ML-r²SCAN predicts that a neutral Mg monovacancy (VMg) in MgTi3 (Pm-3m) (Mg-rich) has an E_form of 1.9 eV.

ML-r²SCAN predicts that a neutral Si monovacancy (VSi) in W2Cu5SiB2 (P-421c) (Si-rich) has an E_form of 1.1 eV.

ML-r²SCAN gives a neutral La monovacancy (VLa) in Sr2LaAuO6 (P21/c) (La-rich) an E_form of 12.0 eV.

ML-r²SCAN predicts that a neutral O monovacancy (VO) in NiIn2GeO6 (P-3c1) (O-rich) has an E_form of 4.4 eV.

ML-r²SCAN gives a neutral O monovacancy (VO) in C13H12Cl2O5 (Cc) (O-rich) an E_form of 2.0 eV.

ML-r2SCAN+rVV10 gives a neutral Se monovacancy (VSe) in La2Sc3Ga3Ag8Te6Se10 (I41md) (Se-rich) an E_form of 2.4 eV.

ML-r²SCAN predicts that a neutral Sn monovacancy (VSn) in stannite-type Cu2HgSnS4 (Sn-rich) has an E_form of 3.1 eV.

ML-r²SCAN predicts that a neutral Ta monovacancy (VTa) in Ca2Fe2TaN5 (R-3m) (Ta-rich) has an E_form of 7.9 eV.

ML-r²SCAN predicts that a neutral S monovacancy (VS) in Zn4O3S (Pmn21) (S-rich) has an E_form of 3.7 eV.

ML-r²SCAN predicts that a neutral O monovacancy (VO) in ScMoSbO6 (Pc) (O-rich) has an E_form of 3.8 eV.

ML-r²SCAN predicts that a neutral O vacancy in YAlCuMoClO6 (C2/m) (O-rich) has an E_form of 4.8 eV.

ML-r2SCAN+rVV10 predicts that a neutral Si monovacancy (VSi) in Sc5SiS4 (I4/m) (Si-rich) has an E_form of 2.6 eV.

ML-r²SCAN predicts that a neutral S monovacancy (VS) in Ag47InS24 (P2/m) (S-rich) has an E_form of 1.3 eV.

ML-r2SCAN+U predicts that a neutral O vacancy in KTh2(PO4)3 (R-3m) (O-rich) has an E_form of 4.9 eV.

ML-r²SCAN gives a neutral Ge monovacancy (VGe) in Al3GeSe4 (I-42m) (Ge-rich) an E_form of -0.3 eV.

ML-r²SCAN gives a neutral La vacancy in La8Sc (I4/mmm) (La-rich) an E_form of 1.2 eV.

ML-r²SCAN gives a neutral Al vacancy in Sc5Al2N3 (R-3m) (Al-rich) an E_form of 2.3 eV.

ML-r²SCAN predicts that a neutral F monovacancy (VF) in InClF2 (P42/mnm) (F-rich) has an E_form of 4.9 eV.

ML-r²SCAN gives a neutral La monovacancy (VLa) in LaCa6Au (C2/c) (La-rich) an E_form of 1.1 eV.

ML-r²SCAN gives a neutral N monovacancy (VN) in Ca6SiN2 (C2/m) (N-rich) an E_form of 2.9 eV.

ML-r2SCAN+rVV10 gives a neutral As vacancy in OsAsSe (P21/c) (As-rich) an E_form of 4.0 eV.

ML-r²SCAN gives a neutral N monovacancy (VN) in HfZr23N12 (I4mm) (N-rich) an E_form of 3.7 eV.

ML-r²SCAN gives a neutral O monovacancy (VO) in Ba3CdTiWO9 (P63mc) (O-rich) an E_form of 4.5 eV.

ML-r2SCAN+rVV10 gives a neutral K monovacancy (VK) in Rb2KOsO4 (I4/mmm) (K-rich) an E_form of 2.3 eV.